## NbCoNiGa intermetallic (F-43m)
ML-r2SCAN results
Drude plasma energy ħΩ_p: 2.50 eV

## W(110) [Im-3m]/tetragonal PbTiO3(210) stack
ML-r²SCAN+rVV10 with HSE06 band edges results
remark: this method failed a lab check
electron barrier height: 0.48 eV

## RaHf(BO3)2 (R-3c), Hf diffusing interstitially, ion charge: 2, path: the easiest
ML-HSE06 on a learned potential's paths results
migration barrier Em: 1.65 eV

## PdCoP4 (palladium cobalt phosphide) (P2_12_12)
ML-HSE06 results
predicted E_gap: 0.00 eV

## Si0.4C0.3N0.3:H glass (50 at.% H, density 1.477 g/cm³)
ML-r²SCAN+rVV10 results
remark: a learned potential made the glass
formation energy: -0.35 eV per atom

## OTeS (P-1)
ML-r²SCAN+D4 results
G: 13.5 GPa

## MgAl2TeO6 (C2/c)
ML-HSE06 results
predicted E_gap: 4.54 eV

## SrMg2BiSb (strontium magnesium bismuth antimonide) (P3m1)
ML-r²SCAN+rVV10 results
predicted E_gap: 1.21 eV

## Ag2Tl2Se3S (C2)
ML-r²SCAN+rVV10 results
hole eff. mass: 0.66 m₀

## Sb3TeI4Cl3 (P3m1)
ML-r²SCAN+rVV10 results
bulk modulus K: 14.0 GPa

## SiLaOx glass (Si:La = 69:31)
ML-r²SCAN+rVV10 results
remark: a learned potential made the glass
Young modulus: 70 GPa

## FAg3(101) surface (I4/mmm)
ML-r2SCAN results
surface energy γ: 0.73 J/m2

## In0.375Ga0.625As–Al0.4375Ga0.5625As0.9375Sb0.0625 heterointerface, coherently strained to (001)-oriented Al0.4375Ga0.5625As
ML-HSE06+SOC results
remark: this method failed a lab check
barrier height for electrons going from the first layer to the second layer: 0.68 eV

## Li3Fe3OF7 (P2_1)
ML-HSE06 results
electronic dielectric constant: 2.44

## Ta6Al6Sb18Mo5Ir2 (Cm)
ML-r²SCAN+D4 results
bulk modulus K: 120 GPa

## GdZnSn intermetallic (Imm2)
ML-r2SCAN results
bulk modulus K: 71 GPa

## Hf4Pd2Al3 intermetallic (C2/m)
ML-r2SCAN results
G: 59 GPa

## Y6RuPd5 (I4cm)
ML-r2SCAN results
electron-phonon resistivity at 300 K: 14.0 uOhm cm

## Li3Nb3CaRu4Si4 (R3m), temperature: 300
ML-r2SCAN results
Tr(κL)/3 of the isotopically pure material at 300 K (BTE, r2SCAN functional): 13.1 W/mK

## largely disordered Y3Tl on amorphous HfO2
ML-r2SCAN results
remark: a learned potential made the glass; this method failed a lab check
effective work function of the metal on the dielectric: 3.33 eV

## Ba2H2O (P-3m1)
an ML model of a calculation of effective masses (r²SCAN on HSE06's structure, without spin-orbit coupling) results
average hole effective mass: 0.80 m₀

## TaNiIrZn intermetallic (I-4m2), (105)-oriented surface
ML-r2SCAN results
electron work function: 4.56 eV

## Ag6Ga5 intermetallic (C2/m), (110)-oriented surface
ML-r2SCAN results
electron work function: 4.30 eV

## LaMg3Fe12P8 (lanthanum magnesium iron phosphide) (C2/m)
ML-HSE06 results
predicted E_gap: 0.00 eV

## AgMg2InS4 (silver magnesium indium sulfide) (Cmmm), interstitial S
ML-r²SCAN with HSE06 band edges results
remark: further charges may be stable
(+/0) CTL above the VBM: 0.32 eV

## amorphous Ta55Hf27Ba18 oxide
ML-r²SCAN+rVV10 results
remark: a learned potential made the glass
Young modulus: 87 GPa

## Y2HfN3 (yttrium hafnium nitride) (C2/m), (112)-oriented surface
ML-RPBE results
energy of oxygen adsorption with the revised Perdew–Burke–Ernzerhof (RPBE) functional: -0.75 eV

## amorphous W58Nb42 oxide
ML-r²SCAN+rVV10 results
remark: a learned potential made the glass
formation energy: -2.41 eV per atom

## monolayer GaTe on Ti2CCl2
ML-r²SCAN+rVV10 with HSE06 band edges results
remark: this method failed a lab check
electron barrier height: 1.13 eV

## AgNbO3–SrSn0.75Ti0.25O3 heterointerface, coherently strained to (001)-oriented BiAl0.5Sc0.5O3
an ML model of a dielectric-dependent hybrid+SOC results
remark: this method failed a lab check
barrier height for electrons going from the first layer to the second layer: 1.92 eV

## SrSnN2 (strontium tin nitride) (I-42d), (100)-oriented surface, from the bulk band edges
ML-HSE06 results
E_vac − E_VBM: 4.63 eV

## Tb3O3(PO4) (C2/m)
ML-HSE06 results
remark: 4f levels left out
predicted E_gap: 6.14 eV